ML-HSE06 + spin-orbit coupling gives a GaN/Ga$_{0.625}$In$_{0.375}$N heterostructure, pseudomorphic on GaN(0001) (remark: this method failed a lab check) a hole barrier from the first layer into the second layer of -0.41 eV.